Te7C7SeO (R3m), C and Te on each other's sites, charge: 0 / ML-r2SCAN+rVV10 / energy to exchange two nearby atoms: 3.39 eV
Ca2CoGe2O7 (P-42c) / ML-r2SCAN+U and HSE06 / static dielectric constant: 9.8
AgSb0.25Nb0.75O3/PbSnO3 on a (001) LaAl0.5In0.5O3 substrate / an ML model of a dielectric-dependent hybrid + spin-orbit coupling (remark: this method failed a lab check) / hole barrier from the first layer into the second: 0.04 eV
Fd-3m C(110) on R3c LiNbO3(11-20) / ML-r2SCAN+rVV10 with HSE06 band edges / valence offset (film less substrate): 2.39 eV
I-4 Ti3Ge(101) on P4/mmm FePd(101), fit 2 / ML-r2SCAN+rVV10 (remark: this method failed a lab check) / work of separation: 3.71 J/m²
In32GeBi30Te (Cm) / ML-r2SCAN+rVV10 / formation energy: -0.04 eV/atom
BaPbV2O7 (P-1) / ML-HSE / predicted band gap: 4.18 eV
amorphous As–Sb–Se (42 at.% As, 14 at.% Sb and 44 at.% Se) / an ML model of a learned potential / density: 4.61 g/cm³
Cd3SeS2 (Fdd2), substitutional chlorine impurity at the selenium site / ML-HSE (remark: further charges may be stable) / transition level above valence band (+1/0): 1.88 eV
Zn(0001)/BaO-terminated BaTiO3(001) interface / ML-r2SCAN+rVV10 (remark: this method failed a lab check) / work of separation: 0.65 J/m²
Fr2NaGdP2 (Ibam) / ML-r2SCAN+rVV10 / formation energy: -0.85 eV/atom
Sr3Ge2P4 (P21/c), vacant strontium site, at the allowed chemical potentials that minimize its formation energy / ML-r2SCAN+rVV10 with HSE06 band edges (remark: further charges may be stable) / formation energy with Fermi level in mid gap: 2.54 eV
MnHfO3 (P21) / ML-PBEsol+U (remark: without LO-TO splitting) / highest zone-center phonon: 705 cm-1
film of cubic LaPb3(110) on hexagonal Cr2AlC(0001) / ML-r2SCAN+rVV10 (remark: this method failed a lab check) / work of separation: 2.72 J/m²
TbCoGaH (P4/nmm) / ML-r²SCAN / plasma frequency: 2.34 eV
face-centered cubic Au(110) deposited on cubic AlP(110) / ML-r2SCAN+rVV10 with HSE06 band edges (remark: this method failed a lab check) / electron barrier: 0.94 eV
LaScNb4Au2N2 (P63/mmc) / ML-r²SCAN / bulk modulus: 164 GPa
Ca3Pd4Sn2 (C2/m) / ML-r²SCAN / plasma frequency: 4.22 eV
NaNbF6 (Fm-3m) / ML-r²SCAN / formation energy: -3.39 eV/atom
amorphous Mo94Bi6 oxide / ML-r2SCAN with HSE06's shift (remark: a learned potential made the glass; this method failed a lab check) / predicted Tauc gap: 3.88 eV
Hg2Au6Mo (Fmmm), molybdenum–mercury anti-site defect pair, charge: 0 / ML-r²SCAN / energy to exchange two nearby atoms: 1.61 eV
Fe (Im-3m), isolated S solute atom / ML-r²SCAN / heat of solution from its element: 0.64 eV
orthorhombic Ca2SnO4(101)/tetragonal Ca4As2O(101) interface / ML-r2SCAN+rVV10 with HSE06 band edges / valence offset (film less substrate): -3.26 eV
Y6P2TeSe3 (C2/m) / ML-HSE / predicted band gap: 0.00 eV
BaCa2BiSb2 (I4/m) / ML-r2SCAN+rVV10 / shear modulus: 15.7 GPa
NiPt on amorphous HfO2 with 2 O/nm² between them / ML-r²SCAN (remark: a learned potential made the glass) / unrelaxed work of separation: 2.14 J/m²
orthorhombic SrHfO3(001)/cubic GaSb(110) interface / ML-r2SCAN+rVV10 with HSE06 band edges / valence offset (film less substrate): -3.99 eV
InSb0.5625As0.4375/In0.125Al0.0625Ga0.8125As on a (001) GaAs0.5Sb0.5 substrate / ML-HSE06 + spin-orbit coupling (remark: this method failed a lab check) / electron barrier from the first layer into the second: 0.01 eV
amorphous Si0.59K0.21La0.2Ox / ML-r2SCAN+rVV10 (remark: a learned potential made the glass) / Young's modulus: 53 GPa
Yb3Ge5/AlGaN2(0001) Schottky contact / ML-r²SCAN / interface energy: 1.36 J/m²
TiTaS4 bilayer / ML-r2SCAN+rVV10 (remark: this method failed a lab check) / work of separation: 0.339 J/m²
BaZr2Ag2 (I4/mmm) / ML-r²SCAN / resistivity at 300 K: 50 μΩ cm